A fitted model's guesses (not simulated directly)

ML-r2SCAN+rVV10 gives the CuAu(101)–fluorite-structured ThO2(111) interface (remark: this method failed a lab check) a W_sep of 0.89 J m⁻². ML-r2SCAN with hybrid band edges gives the amorphous Dy0.8Ga0.2O1.5/4H-SiC interface (remark: a learned potential made the glass; this method failed a lab check; 4f levels left out) a conduction-band offset ΔE_c (barrier for electrons) of -0.17 eV. ML-r2SCAN with HSE06's shift gives amorphous Ti87Ta13 oxide (remark: a learned potential made the glass; this method failed a lab check) a predicted Tauc band gap of 4.04 eV. ML-HSE06 predicts that Pm on Pb's site in SrPbF6 [Fm-3m] (remark: further charges may be stable; 4f levels left out) has a donor level (+/0) above E_v of 1.00 eV. ML-HSE06 predicts that the O self-interstitial in RbYCr2O8 [#12] (remark: further charges may be stable) has a donor level (+/0) above E_v of 1.75 eV. ML-r2SCAN gives In2TeSe2 [#88] a predicted energy band gap of 1.66 eV. ML-HSE06+SOC gives InxAl1−xN (x = 0.375)/In0.1875Al0.125Ga0.6875N, strained to GaN (0001) (remark: this method failed a lab check) an electron barrier from the first layer into the second layer of 0.02 eV. ML-r2SCAN predicts that a crystalline Cu3Ni electrode on amorphous ZrO2 (remark: a learned potential made the glass; this method failed a lab check) has an EWF of 4.36 eV. ML-r2SCAN+rVV10 with HSE06 band edges gives CoSi2(111)/single-layer SnSe (remark: this method failed a lab check) a Φ_Bn of 1.02 eV. ML-HSE06 gives Rb3Gd(PO4)2 [#164] a predicted energy band gap of 6.50 eV. ML-r2SCAN+U gives Sr6Pd5O15 [#155] an electron effective mass m* of 6.6 m0. ML-r2SCAN+rVV10 gives (TaH7N4)(N2SO2F5) [P-1] a K_0 of 20.1 GPa. ML-r2SCAN predicts that the (2 0 1) facet of ordered Hf0.5Ti1.5O3 [#35] has a surface energy γ of 1.38 J m⁻². ML-r2SCAN, quasi-harmonic to first order predicts that Mn4V4SiNi7Sb7Ir [#47] has a direction-averaged linear expansion coefficient α_L(300 K) computed with the r2SCAN functional of 11.7 ppm/°C. ML-r2SCAN+rVV10 with HSE06 band edges predicts that a Ba vacancy defect in K5Ba3In4S4Br11 [#15] (remark: further charges may be stable) has an acceptor level (0/-) above E_v of 0.99 eV. ML-LDA predicts that the (2-1-11) facet of CrAgSi [#153] has an E_vac − E_F of 4.79 eV. ML-HSE06 predicts that amorphous As60Sc22Al18 oxynitride with 6% N (remark: a learned potential made the glass) has a predicted E_g including tail states of 4.40 eV. ML-r2SCAN+rVV10 with HSE06 band edges predicts that P-3m1 Nd2O3(0001) on P21 Te2O5(001) (remark: 4f levels left out) has a hole barrier from the film into the substrate of 0.83 eV. ML-r2SCAN+rVV10 with HSE06 band edges predicts that cubic CaO(100) contacted by tetragonal ZrSiS(001) (remark: this method failed a lab check) has a Φ_Bn of 4.38 eV. ML-r2SCAN predicts that glassy 52.8SiO2·22.7La2O3·24.5MgO (remark: a learned potential made the glass) has a predicted E_g including tail states of 4.46 eV. ML-r2SCAN predicts that (Li,Ti)O_x-inserted amorphous SiO2/HfO2 (inserted cations: 50% Li, 50% Ti) (remark: a learned potential made the glass; this method failed a lab check; the HfO2 is largely crystalline) has a threshold voltage shift of -0.628 V. ML-r2SCAN predicts that CrMoN2 [R3m] has a predicted energy band gap of 0.00 eV. ML-r2SCAN with HSE06 band edges gives Sr on Ag's site in Ag3CuSe2 [Ibam] (remark: further charges may be stable) a donor level (+/0) above E_v of 0.94 eV. ML-r2SCAN+rVV10 with HSE06 band edges predicts that Ni(001) on Al2SiO5(101) (andalusite structure) has a Φ_Bn of 2.90 eV.